Machine-learning estimates for possibly hypothetical materials (not calculations):

Calculations on Ni2MoP3 in P-6m2 with ML-r2SCAN+rVV10 yield an absorptive part of the interband relative permittivity at 1.5 eV of 20.

With ML-DFT-r2SCAN, we obtain for MgCuSi8MoRu in R3m an absorptive part of the interband relative permittivity at 1.5 eV of 16.

Calculations on LaYSbTe in R3m with ML-DFT-r2SCAN yield an absorptive part of the interband relative permittivity at 1.5 eV of 1.7.

Calculations on Al9Y2Ge in P4/mmm with ML-DFT-r2SCAN yield an absorptive part of the interband relative permittivity at 1.5 eV of 48.

With ML-DFT-r2SCAN, we obtain for AuW6Ni2Cr10Mn3 in C2/m an absorptive part of the interband relative permittivity at 1.5 eV of 38.

With ML-DFT-r2SCAN, we obtain for VRh6Sn in P4/mmm an absorptive part of the interband relative permittivity at 1.5 eV of 65.

Calculations on Zn4Cu3FeLa2 in Amm2 with ML-DFT-r2SCAN yield an absorptive part of the interband relative permittivity at 1.5 eV of 28.

Calculations on Y3Cu3Ga8 in Aea2 with ML-DFT-r2SCAN yield an absorptive part of the interband relative permittivity at 1.5 eV of 33.

With ML-DFT-r2SCAN, we obtain for Sr3Eu in Pm-3m an absorptive part of the interband relative permittivity at 1.5 eV of 13.

With ML-r2SCAN+rVV10, we obtain for Sb4As3O in Pm an absorptive part of the interband relative permittivity at 1.5 eV of 30.

Calculations on ZnIrPtZr in P42/nmc with ML-DFT-r2SCAN yield an absorptive part of the interband relative permittivity at 1.5 eV of 18.

With ML-DFT-r2SCAN, we obtain for La2Co3PdSi4 in P-4m2 an absorptive part of the interband relative permittivity at 1.5 eV of 18.